Calculated results with some random noise added

crystal; system; method; remark; migration energy (along [0 1 0]) [eV]
θ-Al2O3; P interstitial in charge state -1; approximate HSE06; The lowest form's or the saddle's largest moves, in the smaller cell and then in HSE06, add up to over 0.8 Å, so HSE06's value is less sure; 0.86